# Learned estimates of DFT results for real and hypothetical materials (not simulated directly)

Cl$_{4}$H$_{10}$O$_{2}$Sn$_{8}$ [P2$_{1}$/c, #14]
functional: ML-HSE06
estimated band gap: 2.00 eV

PaRb$_{2}$S$_{6}$Ta [Fm$\bar{3}$m, #225]
functional: ML-HSEsol
estimated band gap: 1.22 eV

CaMgO$_{4}$Pt [Imma, #74]
functional: ML-HSE06
estimated band gap: 2.95 eV

Rh$_{2}$Te$_{3}$ [R$\bar{3}$c, #167]
functional: ML-HSE06
estimated band gap: 0.00 eV

F$_{2}$NbO$_{4}$Ta [Pnma, #62]
functional: ML-HSE06
estimated band gap: 4.23 eV

As2OSeS [Cc]
functional: ML-HSE06
estimated band gap: 2.02 eV

Mg$_{4}$SSe$_{3}$ [R3m, #160]
functional: ML-GW (G0W0@r²SCAN)
estimated band gap: 4.65 eV

CsEuW2O8 [C2/c]
functional: ML-HSE06
estimated band gap: 3.57 eV

C$_{30}$H$_{24}$F$_{2}$N$_{8}$O$_{2}$ [P$\bar{1}$, #2]
functional: ML-HSE06
estimated band gap: 3.30 eV

Ca3Y2Bi3 [P63/mcm]
functional: ML-HSE06
estimated band gap: 0.00 eV

C₄H₈AsNPS₂ [P1̄, No. 2]
functional: ML-HSE06
estimated band gap: 3.52 eV

Ga$_{10}$N$_{12}$Si$_{3}$Ti$_{3}$Zn$_{3}$ [Pc, #7]
functional: ML-G0W0 with spin-orbit coupling
estimated band gap: 0.73 eV